Calculated results with some random noise added

Calculations on the N-O pair (N_C–O_C) in 4H-SiC with approximate HSE06 yield a binding energy (positive if they attract) (N_C(+1) + O_C(0) → N_C–O_C(+1)) of 0.49 eV. Calculations on C on N's site in wurtzite AlN [P63mc] with approximate HSE06 yield a transition level above valence band (+1/0) of 0.42 eV. With approximate HSE06, we obtain for F on O's site next to N on O's site in rhombohedral LaAlO3 [R-3c] (remark: the host may rearrange around F_O–N_O(+2)) a binding energy (positive if they attract) (F_O(+1) + N_O(+1) → F_O–N_O(+2)) of 0.06 eV. Calculations on the B-Cu pair (B_Si–Cuᵢ) in low quartz (SiO₂) with approximate HSE06 yield a binding energy (positive if they attract) (between neutral defects) of 6.22 eV. Calculations on P on Te's site next to a vacancy of Cd in zinc-blende CdTe [F-43m] with approximate HSE06 (remark: the host may rearrange around P_Te–v_Cd(-1); P_Te–v_Cd can rearrange into a lower defect) yield a transition level above valence band (-1/-2) of 1.56 eV. With approximate HSE06, we obtain for the Ga-vacancy pair (Ga_Zn–V_Zn) in zincite (ZnO) a transition level above valence band (+1/0) of 0.65 eV. Calculations on the P-Sc pair (P_N–Sc_Ga) in hexagonal GaN with approximate HSE06 (remark: P_N–Sc_Ga(+6) can rearrange into a lower defect; P_N–Sc_Ga(+6) may not be converged) yield a transition level above valence band (+6/+1) of -0.43 eV. Calculations on the S-H pair (S_N–Hᵢ) in BN [F-43m, cubic] with approximate HSE06 (remark: S_N–H_i(+2) is lower with its parts further apart) yield a binding energy (positive if they attract) (S_N(+1) + H_i(+1) → S_N–H_i(+2)) of -1.59 eV. With approximate HSE06, we obtain for the Hf-Zr pair (Hf_Y–Zr_Y) in cubic Y₂O₃ a binding energy (positive if they attract) (Hf_Y(+1) + Zr_Y(+1) → Hf_Y–Zr_Y(+2)) of -0.29 eV. Calculations on the N-vacancy pair (N_Te–V_Te) in zinc-blende ZnTe with approximate HSE06 (remark: N_Te–v_Te can rearrange into a lower defect; v_Te can rearrange into a lower defect) yield a binding energy (positive if they attract) (N_Te(-1) + v_Te(+2) → N_Te–v_Te(+1)) of 1.15 eV. Calculations on the Al-vacancy pair (Al_Si–V_O) in hafnon (HfSiO₄) with approximate HSE06 (remark: some electrons of v_O(-3) may be the host's own) yield a binding energy (positive if they attract) (Fermi level at the conduction band's bottom) of -2.08 eV. Calculations on the Sc-Si pair (Sc_Hf–Si_Hf) in ordered Hf₀.₅Zr₀.₅O₂ [Pc, monoclinic] (modeled as an ordered alloy) with approximate HSE06 (remark: the host may rearrange around Sc_Hf–Si_Hf(+1)) yield a binding energy (positive if they attract) (Sc_Hf(0) + Si_Hf(+1) → Sc_Hf–Si_Hf(+1)) of -0.15 eV. Calculations on the N-Si pair (N_O–Si_Hf) in monoclinic HfO₂ with approximate HSE06 (remark: the host may rearrange around N_O(+3)) yield a binding energy (positive if they attract) (N_O(+3) + Si_Hf(0) → N_O–Si_Hf(+3)) of 2.93 eV. Calculations on Si on Ge's site next to Y on Ge's site in alpha-quartz GeO2 [P3121] with approximate HSE06 (remark: Si_Ge–Y_Ge can rearrange into a lower defect; the host may rearrange around Si_Ge–Y_Ge(+1); Y_Ge can rearrange into a lower defect; the host may rearrange around Y_Ge(+1)) yield a binding energy (positive if they attract) (Si_Ge(0) + Y_Ge(+1) → Si_Ge–Y_Ge(+1)) of 0.04 eV. Calculations on the Nb-vacancy pair (Nb_W–V_W) in 2H-WSe₂ with approximate HSE06 yield a transition level above valence band (-2/-3) of 0.92 eV. Calculations on the Al-Mg pair (Al_Ti–Mg_Ti) in rutile TiO₂ [P4₂/mnm, tetragonal] with approximate HSE06 (remark: sensitive to the host's soft mode) yield a binding energy (positive if they attract) (between neutral defects) of 0.72 eV.